## diamond(111) covered by Ti<sub>3</sub>Pt<sub>5</sub>
ML-r2SCAN with HSE06 band edges results
remark: this method failed a lab check
electron barrier height: 4.00 eV

## F-terminated diamond(110) covered by PtGa<sub>2</sub>
ML-r2SCAN with HSE06 band edges results
remark: this method failed a lab check
electron barrier height: 0.76 eV

## 4H-SiC(000-1) covered by Mg<sub>2</sub>Er
ML-r2SCAN with HSE06 band edges results
remark: this method failed a lab check; 4f levels left out
electron barrier height: 1.56 eV

## Er3Si5 on Ga2AsSb(001)
ML-r2SCAN with HSE06 band edges results
remark: this method failed a lab check; 4f levels left out
electron barrier height: -0.13 eV

## Ag3Sb on Ga2AsSb(001)
ML-r2SCAN with HSE06 band edges results
remark: this method failed a lab check
electron barrier height: 0.25 eV

## O-terminated diamond(111) covered by ScNiSi
ML-r2SCAN with HSE06 band edges results
remark: this method failed a lab check
electron barrier height: 4.14 eV

## AlN(000-1) covered by Ru<sub>2</sub>P
ML-r2SCAN with HSE06 band edges results
remark: this method failed a lab check
electron barrier height: 2.57 eV

## AlGaSb<sub>2</sub>(001) covered by WP<sub>2</sub>
ML-r2SCAN with HSE06 band edges results
remark: this method failed a lab check
electron barrier height: 0.49 eV

## Si(111) covered by NiSb<sub>2</sub>
ML-r2SCAN with HSE06 band edges results
remark: this method failed a lab check
electron barrier height: 0.63 eV

## GaAs(001) covered by PtPb<sub>4</sub>
ML-r2SCAN with HSE06 band edges results
remark: this method failed a lab check
electron barrier height: 0.80 eV

## AlGaN<sub>2</sub>(10-10) covered by Ti<sub>5</sub>Sn<sub>3</sub>
ML-r2SCAN with HSE06 band edges results
remark: this method failed a lab check
electron barrier height: 1.38 eV

## Si(001) covered by ScNi, with Mo segregated at the interface
ML-r2SCAN with HSE06 band edges results
remark: this method failed a lab check
electron barrier height: 0.23 eV

## Ge(110) covered by Hf<sub>5</sub>Sn<sub>3</sub>
ML-r2SCAN with HSE06 band edges results
remark: this method failed a lab check
electron barrier height: 0.55 eV

## AlP(001) covered by PtCoO<sub>2</sub>
ML-r2SCAN with HSE06 band edges results
remark: this method failed a lab check
electron barrier height: 1.02 eV

## c-BN(001) covered by MgEr
ML-r2SCAN with HSE06 band edges results
remark: this method failed a lab check; 4f levels left out
electron barrier height: 3.27 eV

## 6H-SiC(0001) covered by Ta<sub>2</sub>Co
ML-r2SCAN with HSE06 band edges results
remark: this method failed a lab check
electron barrier height: 0.93 eV

## Si(110) covered by CoGa<sub>3</sub>
ML-r2SCAN with HSE06 band edges results
remark: this method failed a lab check
electron barrier height: 0.55 eV

## α-Ga<sub>2</sub>O<sub>3</sub>(0001) covered by PdGa
ML-r2SCAN with HSE06 band edges results
remark: this method failed a lab check
electron barrier height: 1.30 eV

## Si(110) covered by PdIn
ML-r2SCAN with HSE06 band edges results
remark: this method failed a lab check
electron barrier height: 0.64 eV

## c-BN(110) covered by VB
ML-r2SCAN with HSE06 band edges results
remark: this method failed a lab check
electron barrier height: 3.12 eV

## ScRh on GaN(10-10)
ML-r2SCAN with HSE06 band edges results
remark: this method failed a lab check
electron barrier height: 0.63 eV

## AlN(0001) covered by RuB<sub>2</sub>
ML-r2SCAN with HSE06 band edges results
remark: this method failed a lab check
electron barrier height: 2.72 eV

## GaAs(001) covered by VNi<sub>3</sub>
ML-r2SCAN with HSE06 band edges results
remark: this method failed a lab check
electron barrier height: 0.68 eV

## GaN(10-10) covered by IrSn<sub>2</sub>
ML-r2SCAN with HSE06 band edges results
remark: this method failed a lab check
electron barrier height: 1.29 eV

## GaAs(110) covered by ErBi
ML-r2SCAN with HSE06 band edges results
remark: this method failed a lab check; 4f levels left out
electron barrier height: 0.57 eV

## AlGaN<sub>2</sub>(10-10) covered by Yb<sub>3</sub>Si<sub>5</sub>
ML-r2SCAN with HSE06 band edges results
remark: this method failed a lab check
electron barrier height: 1.68 eV

## ZnO(10-10) covered by TiSi<sub>2</sub>
ML-r2SCAN with HSE06 band edges results
remark: this method failed a lab check
electron barrier height: -0.22 eV

## CdTe(001) covered by ErAs
ML-r2SCAN with HSE06 band edges results
remark: this method failed a lab check; 4f levels left out
electron barrier height: 0.45 eV

## InAs(001) covered by Zr<sub>2</sub>Ga
ML-r2SCAN with HSE06 band edges results
remark: this method failed a lab check
electron barrier height: -0.45 eV

## α-Ga<sub>2</sub>O<sub>3</sub>(0001) covered by RhAs
ML-r2SCAN with HSE06 band edges results
remark: this method failed a lab check
electron barrier height: 1.92 eV

## GaAs(001) covered by YZn
ML-r2SCAN with HSE06 band edges results
remark: this method failed a lab check
electron barrier height: 0.27 eV

## AlGaN<sub>2</sub>(000-1) covered by MgIr<sub>2</sub>
ML-r2SCAN with HSE06 band edges results
remark: this method failed a lab check
electron barrier height: 2.06 eV